Rough figures, taken from calculations and perturbed at random.

We report the approximate r2SCAN E$_{m}$ (3D, upper bound) for Pd migration by the interstitial mechanism in SiO2 (P3221, α-quartz, charge 0) as 0.32 eV.
Modelling interstitial Ca (Ca$_\text{i}$) diffusion in θ-Al$_{2}$O$_{3}$ (charge state +2) with approximate r2SCAN, one finds that the two-dimensional migration barrier ΔE$_{m}$ in the (0 0 1) plane (upper limit) is 2.61 eV.
For a system consisting of interstitial Cu (Cu$_\text{i}$) diffusion in α-quartz GeO$_{2}$ (charge state +1), the approximate r2SCAN E$_{m}$ (3D, upper bound) is 0.8 eV.
At the approximate r2SCAN level, the E$_{m}$ (3D, upper bound) for Pd migration by the interstitial mechanism in LiTaO3 (R3c, rhombohedral, charge 0) (remark: In r2SCAN a form with the displaced host atom further from the guest, or the host further rearranged, lies up to 0.4 eV below the lowest compact form) is about 1.20 eV.
Result for interstitial Be (Be$_\text{i}$) diffusion in rutile O$_{2}$Ti (charge state +2), approximate r2SCAN level, E$_{m}$ (3D, upper bound): about 1.88 eV.
Approximate r2SCAN predicts the E$_{m}$ (3D, upper bound) for Ni migration by the interstitial mechanism in YOF (R-3m, rhombohedral, charge 0) to be 0.89 eV.
According to approximate r2SCAN, the two-dimensional migration barrier ΔE$_{m}$ in the (2 0 1) plane (upper limit) for V$_\text{O}$-mediated F$_\text{O}$ diffusion in θ-Al$_{2}$O$_{3}$ (charge state +1) (remark: At the highest saddle the closed shell isn't the lowest electronic state) equals 4.83 eV.
